Crystal & Symmetry & System & Method & Remark & Result \\
\hline
TiV2Ge & P42/n & (100) surface & ML-DFT-r2SCAN & - & E$_{vac}$ − E$_F$ 3.9 eV \\
ordered Cs$_{0.5}$K$_{0.5}$Mg$_2$Zn$_2$As$_3$ & P1, #1 & - & ML-r²SCAN+rVV10 & - & predicted band gap 1.1 eV \\
Al0.5625Ga0.4375As/In0.25Ga0.75As0.6875Sb0.3125 on InP(001) & - & - & ML-HSE06 with spin–orbit coupling & this method failed a lab check & valence band offset E$_v$(Al$_{0.5625}$Ga$_{0.4375}$As) − E$_v$(In$_{0.25}$Ga$_{0.75}$As$_{0.6875}$Sb$_{0.3125}$) -0.5 eV \\
cubic sodium chloride (100) grown on orthorhombic yttrium fluoride (111) & - & - & ML-r²SCAN+rVV10 with HSE06 band edges & - & valence band offset E$_v$(NaCl) − E$_v$(YF$_3$) 2.6 eV \\
amorphous silicon-antimony-tellurium (22 at.% Si, 38 at.% Sb and 40 at.% Te) & - & - & ML-r²SCAN+D3 & a learned potential made the glass & predicted band gap excluding tail states 1.0 eV \\
Ba$_4$AlTaO$_8$ & Cmmm, #65 & - & ML-DFT-r2SCAN & - & optical permittivity ε$_{opt}$ 4.1 \\
SnPt$_2$In$_5$ & Immm, #71 & - & ML-DFT-r2SCAN & - & formation enthalpy -0.4 eV per atom \\
Sc$_2$Te$_3$ & Pbcm, #57 & (011) face & ML-DFT-r2SCAN & - & surface energy σ 0.4 J m⁻² \\
copper(001) coating on lithium oxide (110) & - & - & ML-r²SCAN+rVV10 & this method failed a lab check & work of separation 1.1 J m⁻² \\
Co$_3$Zn & P6$_3$/mmc, #194 & - & ML-DFT-PBEsol & - & intrinsic resistivity at 300 K 8 uOhm cm \\
Cs$_8$Sr$_5$Pu$_3$Fe$_4$O$_{22}$ & Pmmn, #59 & for T = 300 K & ML-r²SCAN+U & - & κ$_L$ (isotopically pure) 1.6 W/(m K) \\
NiSiBO4 & I-4 & - & ML-r²SCAN+U & - & predicted band gap 2.0 eV \\
a-SiO$_2$/(Li,Rb)O$_x$/a-HfO$_2$ (Li:Rb = 75:25 in the interlayer) & - & - & ML-DFT-r2SCAN & a learned potential made the glass; this method failed a lab check; the HfO2 is largely crystalline & ΔV$_{th}$ -1.32 V \\
Bi$_4$Ta$_2$O$_{11}$ & P$\bar{1}$, #2 & W$_\text{Ta}$ center & ML-r²SCAN with HSE06 band edges & further charges may be stable & (+/0) CTL above the VBM 3.0 eV \\
Zn$_{0.375}$Cd$_{0.625}$Se/Hg$_{0.5}$Zn$_{0.3125}$Cd$_{0.0625}$Mg$_{0.125}$S interface on a (001) InP substrate & - & - & ML-HSE06 with spin–orbit coupling & this method failed a lab check & conduction band offset E$_c$(Hg$_{0.5}$Zn$_{0.3125}$Cd$_{0.0625}$Mg$_{0.125}$S) − E$_c$(Zn$_{0.375}$Cd$_{0.625}$Se) -0.4 eV \\
Ti6Ge2As & P-62m & - & ML-DFT-r2SCAN & - & plasma energy 2.2 eV \\